Values estimated by a neural network.

ML-hybrid DFT (HSE06) predicts that SrSi2Ag6SeS7 (No. 1) has a predicted energy gap of 1.66 eV.
ML-hybrid DFT (HSE06) predicts that W12In7ZnO48 (No. 1) has a predicted energy gap of 0.81 eV.
ML-hybrid DFT (HSE06) gives Zr2SbO3 (No. 129) a predicted energy gap of 0.00 eV.
ML-hybrid DFT (HSE06) gives RuHg7Ag14Ge6O28 (No. 5) a predicted energy gap of 0.81 eV.
ML-hybrid DFT (HSE06) predicts that Al7Ga14Fe48Si2Ir (No. 156) has a predicted energy gap of 0.00 eV.
ML-hybrid DFT (HSE06) predicts that NdOPo (No. 115) (remark: 4f levels left out) has a predicted energy gap of 0.00 eV.
ML-hybrid DFT (HSE06) gives InRh4Fe2Si (No. 141) a predicted energy gap of 0.00 eV.
ML-hybrid DFT (HSE06) gives CaCuSnS2 (Pm) a predicted energy gap of 0.00 eV.
ML-hybrid DFT (HSE06) gives NaEu(C2O4)(SO3)·3H2O (No. 2) a predicted energy gap of 2.65 eV.
ML-hybrid DFT (HSE06) gives AgCuSb2Se4 (P21/m) a predicted energy gap of 0.99 eV.
ML-hybrid DFT (HSE06) predicts that SiAs4O12 (No. 14) has a predicted energy gap of 3.99 eV.
an ML model of an optimally tuned hybrid with spin-orbit coupling predicts that Li2TiO4 (R-3m) has a predicted energy gap of 5.22 eV.
ML-HSEsol predicts that NaBa2AlC4N8 (No. 50) has a predicted energy gap of 4.88 eV.
ML-hybrid DFT (HSE06) predicts that calcium pyroniobate (No. 4) has a predicted energy gap of 4.60 eV.
ML-hybrid DFT (HSE06) predicts that ReVEu6O13 (No. 115) has a predicted energy gap of 0.04 eV.
ML-hybrid DFT (HSE06) gives Sr6PSe2Cl3 (No. 12) a predicted energy gap of 0.00 eV.